a-SnGeSbS (atomic ratio Sn:Ge:Sb:S = 12:14:52:22) by ML-r²SCAN with HSE06's shift (remark: a learned potential made the glass; this method failed a lab check) → predicted Tauc-plot optical bandgap 0.3 eV
a-Ge–Lu–Hf–Te–O (23.3 at.% Ge, 5.5 at.% Lu, 3.8 at.% Hf, 1.7 at.% Te and 65.8 at.% O) by ML-r²SCAN with HSE06's shift (remark: a learned potential made the glass; this method failed a lab check) → predicted Tauc-plot optical bandgap 4.6 eV
amorphous Ga16Ge38Se35Te11 by ML-r²SCAN with HSE06's shift (remark: a learned potential made the glass; this method failed a lab check) → predicted Tauc-plot optical bandgap 0.7 eV
amorphous Mo61Ba39 oxide by ML-r²SCAN with HSE06's shift (remark: a learned potential made the glass; this method failed a lab check) → predicted Tauc-plot optical bandgap 4.4 eV